Machine-learning estimates, not calculations

SrNb4O6(001) (P4/mmm)/NaBr(100) (Fm-3m) junction by ML-r2SCAN+rVV10 (remark: this method failed a lab check: work of separation) -> separation work 1.03 J/m2
Cmcm ScSi(001) on P-3m1 SiTe2(10-10) by ML-r2SCAN+rVV10 -> separation work 1.52 J/m2
LuRh2(111) (Fd-3m)/PaN(111) (Fm-3m) junction by ML-r2SCAN+rVV10 -> separation work 5.19 J/m2
Ca(111) on AlN(10−10) (wurtzite structure) by ML-r2SCAN+rVV10 (remark: this method failed its lab check) -> ideal work of separation (W_sep) 1.76 J/m2
Rh(110) (Fm-3m)/ScRh3(100) (Pm-3m) junction by ML-r2SCAN+rVV10 -> separation work 4.44 J/m2
Pd3Sn(111) (Pm-3m)/K2Te(111) (Fm-3m) junction by ML-r2SCAN+rVV10 (remark: this method failed a lab check: work of separation) -> separation work 0.69 J/m2
FeNi3(111) (Pm-3m)/BaAg5(0001) (P6/mmm) junction by ML-r2SCAN+rVV10 -> separation work 2.52 J/m2
P63/mmc Pt2B(0001) on P63/mmc Os(0001) by ML-r2SCAN+rVV10 -> separation work 4.25 J/m2